ML-r2SCAN+rVV10 predicts that W(110) (Im-3m)/ZnSnAs2(110) (I-42d) (remark: this method failed a lab check) has a work of separation of 2.77 J/m².
ML-r2SCAN+rVV10 with HSE06 band edges gives P4/mmm NbRu(111) on P63/mmc YSF(10-10) (remark: this method failed a lab check) an electron barrier of 0.64 eV.
ML-r²SCAN gives amorphous hafnium silicon zirconium oxynitride (Si/(Hf+Si+Zr) = 0.39, Zr/(Hf+Si+Zr) = 0.14, N/(N+O) = 0.25) (remark: a learned potential made the glass) a static dielectric constant of 14.6.
ML-r²SCAN predicts that a (01-12)-oriented surface of Ba2Ca2La3Mg2Ga15 [R-3m, no. 166] has a surface energy of 0.80 J/m2.
ML-r²SCAN gives amorphous Al72Y18Si5Se5 oxide (remark: a learned potential made the glass) a static dielectric constant of 10.2.
ML-r2SCAN with HSE06 band edges predicts that Y5Si3/ZnO(0001) (remark: this method failed a lab check) has an electron barrier of -0.44 eV.
ML-r²SCAN predicts that SrCdSn2O6 [Pmc21, no. 26] (remark: without LO-TO splitting) has a highest zone-center phonon of 725 cm-1.
ML-r²SCAN gives Sc6Zn2N [Fm-3m, no. 225] a predicted band gap of 0.00 eV.
ML-r2SCAN+rVV10 with HSE06 band edges gives NaCl(100) (Fm-3m) on a CuCl(110) (F-43m) substrate, lattice match 2 a valence offset (film less substrate) of -2.42 eV.
ML-r²SCAN gives a (001)-oriented surface of CaV13O18 [P1, no. 1] (from the bulk band edges) an ionization potential of 3.38 eV.
ML-r2SCAN with HSE06 band edges predicts that interstitial O in K2CO3 [C2/c] (in the growth that favours it most) (remark: further charges may be stable) has a formation energy with Fermi level in mid gap of 1.92 eV.
ML-r²SCAN predicts that a neutral V_Se center in CaSeO4 [Ima2, no. 46] (Se-rich) has a formation energy of 5.80 eV.
ML-r2SCAN+rVV10 with HSE06 band edges predicts that a W_Te center in ordered Hg0.5Cd0.5Te [P3m1, no. 156] (defect formation energy minimized over growth conditions) (remark: further charges may be stable) has a formation energy with Fermi level in mid gap of 4.71 eV.
ML-r2SCAN+rVV10 gives amorphous Si0.62B0.28Ba0.1O1.76 (remark: a learned potential made the glass) a density of 2.57 g/cm³.
ML-r2SCAN+U predicts that Ni2Nb3SbO12 [Cmm2] has an electron effective mass of 1.40 m_e.
ML-HSE06 predicts that ordered BaGe1.5Si0.5 [Pnma, no. 62] has a predicted band gap of 1.07 eV.
ML-r²SCAN predicts that MnAl2 [C2/c, no. 15] has a plasma frequency of 2.77 eV.
ML-HSE06+SOC predicts that the interface of GaAsP (6.25% P) with Al0.5625Ga0.4375As0.75P0.25 grown on Ge(110) (remark: this method failed a lab check) has an electron barrier from the first layer into the second of 0.23 eV.
ML-r2SCAN+rVV10 gives amorphous Al60Y24Ti16 oxide (remark: a learned potential made the glass) a Young's modulus of 132 GPa.
ML-r2SCAN+rVV10 predicts that the (100) surface of TmAlSi [Cmcm] has a work function of 4.13 eV.
ML-HSE06 gives a (001)-oriented surface of Ca2MgPbO3S [P4/nmm, no. 129] (from the bulk band edges) an ionization potential of 4.34 eV.
ML-r2SCAN+rVV10 gives HfS2(0001) (P-3m1)/Mg2Sn(111) (Fm-3m) (remark: this method failed a lab check) a work of separation of 0.58 J/m².
ML-r2SCAN+D3 predicts that amorphous Ga0.18Sb0.25Se0.57 (remark: a learned potential made the glass) has a formation energy of -0.36 eV/atom.
ML-r2SCAN with HSE06 band edges predicts that a Cl_O center in BaSn(PO4)2 [C2/m, no. 12] (defect formation energy minimized over growth conditions) (remark: further charges may be stable) has a formation energy with Fermi level in mid gap of 1.17 eV.